Q: What does ML-r2SCAN+rVV10 give for bilayer MgAl2Te4 (remark: this method failed a lab check)?
A: The work of separation is 0.226 J/m^2.

Q: What does ML-r2SCAN+D3 give for amorphous Se₅₃Si₃₀Sb₁₇ (remark: a learned potential made the glass)?
A: The ΔE_f is -0.27 eV atom⁻¹.

Q: What does an ML model of a dielectric-dependent hybrid+SOC give for the LaInO₃/KTa₀.₂₅Nb₀.₇₅O₃ heterojunction, strained to BiInO₃ (001) (remark: this method failed a lab check)?
A: The conduction band offset of the second layer with respect to the first layer is -1.91 eV.

Q: What does ML-DFT (r2SCAN) give for V dissolved in Ti at 650 K?
A: The grain boundary segregation free energy is -0.24 eV.

Task: estimate the ML-DFT (r2SCAN) result for WSc₆O₁₂ (space group R3̄) (remark: without LO-TO splitting).
Answer: highest optical phonon frequency at Γ 833 cm⁻¹

Q: What does ML-DFT (r2SCAN) give for a (112)-oriented surface of Sn₃AgK (space group I4mm)?
A: The E_surf is 0.43 J/m^2.

Q: What does ML-r2SCAN+U+rVV10 give for Fe₇Sb₁₀Se₁₈Cl₈ (space group P1̄)?
A: The effective mass of electrons is 1.32 m0.

Task: estimate the ML-r2SCAN+U result for NaAc2FeO6 (space group Fm-3m).
Answer: enthalpy of formation -2.70 eV atom⁻¹

Q: What does ML-DFT (r2SCAN) give for BiGeSbO6 (space group P312)?
A: The static dielectric constant is 24.1.

Task: estimate the ML-hybrid DFT (HSE06) result for melilite-type Be₂Pr₂SiO₇.
Answer: high-frequency dielectric constant 3.35

Q: What does an ML model of a dielectric-dependent hybrid+SOC give for the SrGeO₃/NaTaO₃ heterojunction, strained to KNbO₃ (001) (remark: this method failed a lab check)?
A: The valence band offset of the first layer with respect to the second layer is 0.38 eV.

Task: estimate the ML-r2SCAN+rVV10 with HSE06 band edges result for CuAu (101) in contact with baddeleyite-structured ZrO₂ (001).
Answer: electron injection barrier 1.46 eV

Q: What does ML-DFT (r2SCAN) give for TiRu on BeTe (110)?
A: The areal energy density of the interface is 1.24 J/m^2.

Task: estimate the ML-r2SCAN+rVV10 with HSE06 band edges result for monolayer GeSe on Ti(10-11) (remark: this method failed a lab check).
Answer: electron injection barrier 0.98 eV

Q: What does ML-r2SCAN+rVV10 give for Co₄Ga₂V₃CN₂ (space group P6̄m2)?
A: The estimated energy gap is 0.00 eV.

Task: estimate the ML-DFT (r2SCAN) result for BaCaMgSi2O7 (space group P21).
Answer: high-frequency dielectric constant 2.78

Q: What does ML-r2SCAN+rVV10 give for In (101) in contact with LaScO₃ (001) (remark: this method failed a lab check)?
A: The work of separation is 0.75 J/m^2.

Task: estimate the ML-r2SCAN with HSE06's shift result for amorphous Si₀.₉Y₀.₁O₁.₂₅N₀.₄₆ (remark: a learned potential made the glass; this method failed a lab check).
Answer: estimated optical band gap (Tauc) 5.27 eV

Q: What does ML-DFT (r2SCAN) give for In on 3C-SiC (110)?
A: The areal energy density of the interface is 1.99 J/m^2.

Q: What does an ML model of a dielectric-dependent hybrid+SOC give for KTaO3/Ba0.5Pb0.5Zr0.75Ge0.25O3 on SrZr0.75Ge0.25O3(001) (remark: this method failed a lab check)?
A: The conduction band offset of the second layer with respect to the first layer is 1.33 eV.

Q: What does ML-r2SCAN+rVV10 give for Zn₃Li (space group P2/m)?
A: The enthalpy of formation is -0.14 eV atom⁻¹.

Q: What does ML-hybrid DFT (HSE06) give for HgNb₂LiAsCl₁₂ (space group P2₁)?
A: The estimated energy gap is 2.52 eV.

Task: estimate the ML-HSE06 on a learned potential's paths result for Cd vacancy (V_Cd) diffusion in cadmium sulfide (space group F4̄3m) (ion charge: 2, path: the easiest).
Answer: migration energy 0.93 eV

Q: What does ML-DFT (r2SCAN) give for magnesium antimonate (space group Pmn2₁)?
A: The modulus of rigidity is 103 GPa.